Rough figures, taken from calculations and perturbed at random

Task: estimate the approximate hybrid DFT (HSE06) result for the C–Y complex (CO–YHf) in monoclinic HfO2 in P2_1/c, no. 14.
Answer: (+2/0) transition level above the valence band 3.02 eV